Neural-network predictions:

We ran ML-r2SCAN+rVV10 on amorphous Se43Te57 (remark: a learned potential made the glass) and found that its formation energy per atom is 0.11 eV atom⁻¹.
We ran ML-r2SCAN+rVV10 on melt-quenched amorphous Al–Ge–Te–S (11 at.% Al, 6 at.% Ge, 30 at.% Te and 53 at.% S) (remark: a learned potential made the glass) and found that its formation energy per atom is -0.31 eV atom⁻¹.
We ran ML-r2SCAN+rVV10 on melt-quenched amorphous Si-Hf-O-N (cation ratio Si:Hf = 81:19, N/(N+O) = 0.48) (remark: a learned potential made the glass) and found that its formation energy per atom is -2.09 eV atom⁻¹.
When melt-quenched amorphous Ge<sub>0.43</sub>Zn<sub>0.33</sub>Zr<sub>0.2</sub>In<sub>0.04</sub>O<sub>x</sub> is calculated with ML-r2SCAN+rVV10 (remark: a learned potential made the glass), the formation energy per atom is -2.12 eV atom⁻¹.
We ran ML-r2SCAN+rVV10 on melt-quenched amorphous Al<sub>0.57</sub>Zr<sub>0.29</sub>Si<sub>0.08</sub>Ga<sub>0.06</sub>O<sub>x</sub> (remark: a learned potential made the glass) and found that its formation energy per atom is -3.26 eV atom⁻¹.
When a-Ti–Ni–Si–B (59 at.% Ti, 14 at.% Ni, 10 at.% Si and 17 at.% B) is calculated with ML-DFT-r2SCAN (remark: a learned potential made the glass), the formation energy per atom is -0.36 eV atom⁻¹.
We ran ML-r2SCAN+rVV10 on amorphous Si30Ge19S34Te17 (remark: a learned potential made the glass) and found that its formation energy per atom is -0.23 eV atom⁻¹.
When melt-quenched amorphous Ge–Sb–Te–Se (42 at.% Ge, 25 at.% Sb, 29 at.% Te and 4 at.% Se) is calculated with ML-r2SCAN+rVV10 (remark: a learned potential made the glass), the formation energy per atom is 0.08 eV atom⁻¹.
When melt-quenched amorphous Al-O-N (N/(N+O) = 0.28) is calculated with ML-r2SCAN+rVV10 (remark: a learned potential made the glass), the formation energy per atom is -2.64 eV atom⁻¹.
When melt-quenched amorphous In–Si–Te (25 at.% In, 2 at.% Si and 73 at.% Te) is calculated with ML-r2SCAN+rVV10 (remark: a learned potential made the glass), the formation energy per atom is -0.16 eV atom⁻¹.
When a-Hf–Ta–Si (74 at.% Hf, 18 at.% Ta and 8 at.% Si) is calculated with ML-r2SCAN+rVV10 (remark: a learned potential made the glass), the formation energy per atom is -0.01 eV atom⁻¹.
When melt-quenched amorphous Ge–Te–Se (15 at.% Ge, 15 at.% Te and 70 at.% Se) is calculated with ML-r2SCAN+rVV10 (remark: a learned potential made the glass), the formation energy per atom is -0.04 eV atom⁻¹.
We ran ML-r2SCAN+rVV10 on melt-quenched amorphous Ga–Te–Se (4 at.% Ga, 63 at.% Te and 33 at.% Se) (remark: a learned potential made the glass) and found that its formation energy per atom is 0.05 eV atom⁻¹.
We ran ML-r2SCAN+rVV10 on melt-quenched amorphous La<sub>0.52</sub>Si<sub>0.39</sub>P<sub>0.09</sub>O<sub>x</sub> (remark: a learned potential made the glass) and found that its formation energy per atom is -3.40 eV atom⁻¹.
We ran ML-r2SCAN+rVV10 on amorphous Si67Zr24Mg9 oxynitride with 31% N (remark: a learned potential made the glass) and found that its formation energy per atom is -2.47 eV atom⁻¹.
We ran ML-r2SCAN+rVV10 on melt-quenched amorphous TiZrO<sub>x</sub> (Ti:Zr = 72:28) (remark: a learned potential made the glass) and found that its formation energy per atom is -3.41 eV atom⁻¹.
We ran ML-r2SCAN+rVV10 on melt-quenched amorphous gallium-silicon (30 at.% Ga and 70 at.% Si) (remark: a learned potential made the glass) and found that its formation energy per atom is 0.16 eV atom⁻¹.
We ran ML-r2SCAN+rVV10 on amorphous Ge19Te74Se7 (remark: a learned potential made the glass) and found that its formation energy per atom is 0.06 eV atom⁻¹.
We ran ML-r2SCAN+rVV10 on melt-quenched amorphous P–H (71 at.% P and 29 at.% H, ρ = 1.818 g/cm³) (remark: a learned potential made the glass) and found that its formation energy per atom is 0.13 eV atom⁻¹.
When melt-quenched amorphous Ge–Sb–Te–S (35 at.% Ge, 26 at.% Sb, 17 at.% Te and 22 at.% S) is calculated with ML-r2SCAN+rVV10 (remark: a learned potential made the glass), the formation energy per atom is -0.01 eV atom⁻¹.
When amorphous Fe58B25Si17 is calculated with ML-DFT-r2SCAN (remark: a learned potential made the glass), the formation energy per atom is -0.05 eV atom⁻¹.
When melt-quenched amorphous ZrNbO<sub>x</sub> (Zr:Nb = 82:18) is calculated with ML-r2SCAN+rVV10 (remark: a learned potential made the glass), the formation energy per atom is -3.50 eV atom⁻¹.
When melt-quenched amorphous Al<sub>0.61</sub>Nb<sub>0.23</sub>Pb<sub>0.16</sub>O<sub>x</sub> is calculated with ML-r2SCAN+rVV10 (remark: a learned potential made the glass), the formation energy per atom is -2.89 eV atom⁻¹.
We ran ML-DFT-r2SCAN on a-Co–Si–B (77 at.% Co, 6 at.% Si and 17 at.% B) (remark: a learned potential made the glass) and found that its formation energy per atom is 0.00 eV atom⁻¹.